# Surrogate-model predictions for materials that may not exist (not simulated directly)

Task: estimate the ML-r2SCAN+rVV10 result for the Sb–La antisite pair in LaSbTe3 in R3m (charge: 0).
Answer: energy to exchange two nearby atoms -0.08 eV

Q: What does ML-r2SCAN give for TaSb3O8F4 in Amm2?
A: The electron effective mass is 0.44 m_e.

Task: estimate the ML-r2SCAN+U result for RuRb4O4 in I4/m.
Answer: electronic permittivity 3.48

Q: What does ML-r2SCAN give for YMg2In3P2Rh in P-62m?
A: The plasma frequency is 3.49 eV.

Q: What does ML-r2SCAN give for amorphous (GeO2)0.87(BaO)0.093(Al2O3)0.036 (remark: a learned potential made the glass)?
A: The static dielectric constant is 7.35.

Task: estimate the ML-HSE06 result for Y3PrO6 in C2.
Answer: electronic permittivity 3.61

Q: What does ML-r2SCAN give for Bi2ZnCaB4O12 in R-3 (remark: without LO-TO splitting)?
A: The highest zone-center phonon is 1221 cm-1.

Task: estimate the ML-r2SCANh result for Ga2ZnTeSe3 in F222 (remark: without LO-TO splitting).
Answer: highest zone-center phonon 256 cm-1

Q: What does ML-r2SCAN and HSE06 give for potassium dihydrogen orthovanadate in Fdd2?
A: The static dielectric constant is 6.13.

Q: What does an ML model of a dielectric-dependent hybrid+SOC give for the PbTiO3/LaAlO3 interface, coherently strained to (001)-oriented NdGaO3 (remark: this method failed a lab check)?
A: The electron barrier from the first layer into the second is 1.98 eV.

Task: estimate the ML-r2SCAN result for the (0001) surface of CsTlMgSnO4 in R3.
Answer: surface energy 0.24 J/m2

Task: estimate the ML-HSE06+D3 result for NaSnAs in P63mc.
Answer: estimated band gap 0.69 eV

Task: estimate the ML-r2SCAN result for the (111) surface plane of V3ScZrN3 in P4/nmm.
Answer: work function 3.30 eV

Q: What does ML-r2SCAN+rVV10 give for P63mc PbI2(0001) [4H polytype] on I4/mmm BaO2(001) (remark: this method failed a lab check)?
A: The work of separation is 0.24 J/m².

Q: What does ML-r2SCAN give for an isolated Ba impurity in elemental tin in Fd-3m?
A: The heat of solution from its element is -0.02 eV.

Q: What does ML-r2SCAN give for amorphous Ge30Te45Se7S18 (remark: a learned potential made the glass)?
A: The static dielectric constant is 17.2.